{"formula": "MnNi2Pd9", "sg": "P4/mmm", "case": "Mn_Pd–Pd_Mn double antisite, charge: 0", "xc": "ML-DFT (r2SCAN)", "E_f (close antisite pair) [eV]": 0.09}